Values estimated by a neural network for known or invented materials (not simulated directly)

Calculations on Na4Al3Sn3O12Cl (P-43n) with ML-r2SCAN meta-GGA yield a clamped-ion dielectric permittivity ε(∞) of 2.45.
With ML-r2SCAN meta-GGA, we obtain for SiO2 with a Zn metal gate (remark: a learned potential made the glass) an unrelaxed interfacial separation energy per unit area of 0.21 J/m².